Estimates for ideal, clean interfaces

We ran ML-r2SCAN+rVV10 on I4/mmm ZrAl3(001) on F-43m CdTe(100) (remark: this method failed a lab check: work of separation) and found that its ideal work of separation (W_sep) is 1.19 J/m². We ran ML-r2SCAN+rVV10 on the TiAl(110)/AgInTe2(001) interface (remark: this method failed a lab check: work of separation) and found that its ideal work of separation (W_sep) is 1.81 J/m². We ran ML-r2SCAN+rVV10 on the WSi2(101)/BaMoO3(110) interface and found that its ideal work of separation (W_sep) is 1.84 J/m². When La(001)/TiO2(110) (brookite structure) is calculated with ML-r2SCAN+rVV10 (remark: this method failed a lab check: a work of adhesion's change between two substrates), the separation work is 2.22 J/m². When the Co2B(101)/Cd(0001) interface is calculated with ML-r2SCAN+rVV10, the ideal work of separation (W_sep) is 2.07 J/m². When CuZn(110)/Si-terminated La2SiO5(010) (X1 oxyorthosilicate structure) is calculated with ML-r2SCAN+rVV10 (remark: this method failed a lab check: a work of adhesion's change between two substrates), the separation work is 0.75 J/m². When the NbSb2(001)/BaAl2O4(0001) interface is calculated with ML-r2SCAN+rVV10 (remark: this method failed a lab check: work of separation), the ideal work of separation (W_sep) is 1.69 J/m². We ran ML-r2SCAN+rVV10 on Cmcm ScGe(001) on Ibam SiSe2(100) (remark: this method failed a lab check: work of separation) and found that its ideal work of separation (W_sep) is 0.39 J/m².